| Formula | Symmetry | Case | Method | Remark | Result |
|---|---|---|---|---|---|
| Al7CoY8Te24 | P-1 | (20-3)-oriented surface | ML-DFT-r2SCAN | - | surface energy γ 0.3 J/m² |
| graphite/ML PtTe2 junction | - | - | ML-r2SCAN+rVV10 with HSE06 band edges | this method failed a lab check | n-type Schottky barrier height 0.6 eV |